At the ML-DFT (r2SCAN) level, Ba2MoAuN (space group P4/mmm) shows a mean interband ε″ (800–2500 nm) of 18.7. At the ML-DFT (r2SCAN) level, BaPt2Ge3 (space group No. 63) shows a mean interband ε″ (800–2500 nm) of 33.8. At the ML-DFT (r2SCAN) level, Ta3CoLi7 (space group No. 63) shows a mean interband ε″ (800–2500 nm) of 36.0. At the ML-DFT (r2SCAN) level, La9InAl2 (space group P4/mmm) shows a mean interband ε″ (800–2500 nm) of 48.5.